Output of a DFT surrogate for known or invented materials

[ML-r²SCAN+rVV10] La2AuInTe5 (space group Cmc2_1): phonon contribution to the Helmholtz free energy (T = 298 K) = -70 meV/atom
[ML-r²SCAN] CdZn4Te5 (space group P3m1): phonon contribution to the Helmholtz free energy (T = 298 K) = -53 meV/atom
[ML-r²SCAN+rVV10] Ag3TaSe3Te (space group R3m): phonon contribution to the Helmholtz free energy (T = 298 K) = -54 meV/atom
[ML-r²SCAN] Sr2Al6SnTe12 (space group Cc): phonon contribution to the Helmholtz free energy (T = 298 K) = -48 meV/atom